compound; symmetry; method; result
In13Ga14Sn2P27; Fdd2; ML-r²SCAN; mean linear CTE at 300 K 6.1 ppm/°C
Os6GaC4; Cmcm; ML-r2SCAN, quasi-harmonic to first order; αV/3 at 300 K (r2SCAN) 5.7 ppm/°C
ThCo2Au3; Cmmm; ML-r2SCAN, quasi-harmonic to first order; αV/3 at 300 K (r2SCAN) 13.9 ppm/°C
InAl7N8; Cm; ML-r²SCAN; mean linear CTE at 300 K 3.2 ppm/°C
Fe3In; Pm-3m; ML-r2SCAN, quasi-harmonic to first order; αV/3 at 300 K (r2SCAN) 14.3 ppm/°C
HfSi; Pnma; ML-r²SCAN; mean linear CTE at 300 K 7.4 ppm/°C
ZrC; P-6m2; ML-r²SCAN; mean linear CTE at 300 K 5.6 ppm/°C
Mn3Ni12Sb; Im-3m; ML-r2SCAN, quasi-harmonic to first order; αV/3 at 300 K (r2SCAN) 11.5 ppm/°C